Machine-learning estimates for known or invented materials.

Q: What does an ML model of the study of adsorption in HSE06 (starting from r2SCAN's structures) give for the (110) surface of ZrTiIr2 (P4/mmm)?
A: The adsorption energy of O by HSE06 is -1.94 eV.

Task: estimate the ML-DFT-r2SCAN result for a-HfFeAl (atomic ratio Hf:Fe:Al = 73:16:11) (remark: a learned potential made the glass).
Answer: density 12.53 g/cm³

Q: What does ML-DFT-r2SCAN give for Mn5Co2Sn6Ge4Ir3 (R-3m)?
A: The bulk modulus is 110 GPa.

Q: What does ML-r2SCAN+rVV10 give for AgBr(100) [Fm-3m] deposited on BaAgAs(10-10) [P63/mmc], fit 2 (remark: this method failed a lab check)?
A: The work of separation is 0.76 J/m².

Task: estimate the ML-DFT-r2SCAN result for a neutral Hf vacancy defect (Vac_Hf) in Hf7TiS16 (P1, triclinic) (hafnium-rich environment).
Answer: formation energy 7.11 eV

Task: estimate the ML-r2SCAN+rVV10 result for non-crystalline TaAsSb (atomic ratio Ta:As:Sb = 27:51:22) (remark: a learned potential made the glass).
Answer: density 8.19 g/cm³

Q: What does ML-r2SCAN+rVV10 with HSE06 band edges give for a CaF2(111) [Fm-3m]/ThSiO4(100) [I41/amd] stack?
A: The valence offset (film less substrate) is -1.84 eV.

Q: What does ML-r2SCAN+rVV10 give for AcSeCl (P21/c, monoclinic)?
A: The mean lattice thermal conductivity with one isotope of each element at 300 K by the Boltzmann equation in r2SCAN is 1.71 W/(m K).

Task: estimate the ML-r2SCAN+rVV10 with HSE06 band edges result for the monolayer PdSe2/Ni(111) interface (remark: this method failed a lab check).
Answer: electron barrier 1.03 eV

Q: What does ML-r2SCAN+rVV10 give for amorphous Sb24Nb25Si51 (remark: a learned potential made the glass)?
A: The Young's modulus is 97 GPa.

Q: What does ML-DFT-r2SCAN give for aluminum containing dissolved mercury at 700 kelvin?
A: The free energy of segregation to grain boundaries is -0.42 eV.

Task: estimate the ML-DFT-r2SCAN result for LiGaGe2N4 (Pmn21, orthorhombic).
Answer: mean lattice thermal conductivity with one isotope of each element at 300 K by the Boltzmann equation in r2SCAN 81 W/(m K)

Task: estimate the ML-DFT-r2SCAN result for Ba3Ga5 (P63/mmc, hexagonal).
Answer: shear modulus 21.8 GPa

Q: What does ML-DFT-r2SCAN give for an amorphous SiO2/HfO2 gate stack with 75% Sr–25% W oxide dipole layer (remark: a learned potential made the glass; this method failed a lab check; the HfO2 is largely crystalline)?
A: The threshold shift is -0.915 V.

Q: What does ML-G0W0 with spin-orbit coupling give for Ba2Ge3O8 (C2/m, monoclinic)?
A: The predicted band gap is 5.01 eV.

Q: What does ML-DFT-r2SCAN give for Al and Zr on each other's sites in ZrNi4Al (F-43m) (charge: 0)?
A: The energy to exchange two nearby atoms is 0.74 eV.

Q: What does ML-DFT-r2SCAN give for the (010) face of NaSr2In7 (C222, orthorhombic)?
A: The work function is 3.11 eV.

Q: What does ML-r2SCAN+U give for the (100) face of BaCa5Fe2Ga2O12 (Amm2, orthorhombic)?
A: The ionization potential is 4.32 eV.

Task: estimate the ML-r2SCAN+rVV10 result for the (0001) face of BaSn2N2 (R-3m, rhombohedral).
Answer: ionization potential 4.70 eV

Task: estimate the ML-DFT-r2SCAN result for a neutral N vacancy in Hf5ThTi4N10 (Imm2) (N-rich).
Answer: formation energy 3.11 eV

Q: What does ML-DFT-r2SCAN give for Zr4Ir2Ga5 (P2/m, monoclinic)?
A: The plasma frequency is 3.55 eV.

Q: What does ML-DFT-r2SCAN give for Ca6MgGe4Rh6 (I4/mmm, tetragonal)?
A: The plasma frequency is 2.78 eV.

Task: estimate the ML-r2SCAN+rVV10 result for K4Y3Ag4BS10 (C2/m, monoclinic).
Answer: hole mass 0.94 m_e

Q: What does an ML model of a dielectric-dependent hybrid with spin–orbit coupling give for the β-Ga1.25Al0.75O3/β-Al0.5In0.25Ga1.25O3 heterojunction, pseudomorphic on β-Al0.75In0.5Ga0.75O3(001) (remark: this method failed a lab check)?
A: The hole barrier from the first layer into the second is -0.08 eV.

Task: estimate the ML-HSE06 with spin–orbit coupling result for the Al0.25In0.75As/GaP0.375As0.625 heterojunction, pseudomorphic on InAs(110) (remark: this method failed a lab check).
Answer: electron barrier from the first layer into the second -0.15 eV

Task: estimate the ML-r2SCAN+rVV10 result for Au(110) [Fm-3m] deposited on Mo3Ga(110) [Pm-3n] (remark: this method failed a lab check).
Answer: work of separation 4.20 J/m²

Q: What does ML-r2SCAN+rVV10 with HSE06 band edges give for Sn on the Si site (Sn_Si) in SnSiSe2 (P21, monoclinic) (remark: further charges may be stable)?
A: The transition level above valence band (0/-1) is 1.08 eV.

Task: estimate the ML-DFT-r2SCAN result for the (010) surface of HfFAl4 (Cmcm).
Answer: work function 4.08 eV

Q: What does ML-DFT-r2SCAN give for Al2MoO5 (Cmcm, orthorhombic)?
A: The formation energy is -2.74 eV/atom.

Q: What does ML-r2SCAN on a learned potential's paths give for migration of the F vacancy in K3Pb5ThF17 (Pm, monoclinic) (ion charge: 2, path: the easiest)?
A: The migration barrier is 0.17 eV.

Task: estimate the ML-DFT-HSE06 result for C4H4N2S2 (C2/m, monoclinic).
Answer: predicted band gap 3.37 eV

Task: estimate the ML-r2SCAN+rVV10 result for TmAu(110) [Pm-3m] deposited on Au(111) [Fm-3m] (remark: this method failed a lab check).
Answer: work of separation 2.88 J/m²